These calculated values have been blurred a little, so none is exact.

Note that the approximate r²SCAN pair binding energy (Zn_Al⁰ + Zn_Al⁰ ⇌ (Zn_Al–Zn_Al)⁰, positive means attraction) for Zn_Al–Zn_Al in corundum (aluminum oxide) is 0.2 eV.
The value we adopt for the approximate PBE0 pair binding energy (S_O⁰ + Ti_Hf²⁻ ⇌ (S_O–Ti_Hf)²⁻, positive means attraction) of S_O–Ti_Hf in monoclinic hafnia (P2₁/c, #14) is about 0.81 eV.
For the pair binding energy (Ca_Zr⁰ + N_O³⁺ ⇌ (Ca_Zr–N_O)³⁺, positive means attraction) of Ca_Zr–N_O in m-zirconium dioxide (remark: the host may rearrange around Ca_Zr(0); the host may rearrange around N_O(+3)), approximate r²SCAN yields 2.6 eV.
As for Ca_Zr–N_O in baddeleyite (zirconium dioxide), the pair binding energy (EF at the CBM, positive means attraction) with approximate HSE comes out at about -0.77 eV.
Turning to C_Ga–Cd_Ga in wurtzite gallium nitride, the approximate r²SCAN pair binding energy (C_Ga⁺ + Cd_Ga⁰ ⇌ (C_Ga–Cd_Ga)⁺, positive means attraction) amounts to 0.89 eV.
Note that the approximate PBE0 pair binding energy (C_N⁻ + P_Si⁺ ⇌ (C_N–P_Si)⁰, positive means attraction) for C_N–P_Si in beta-silicon nitride is about 1.48 eV.
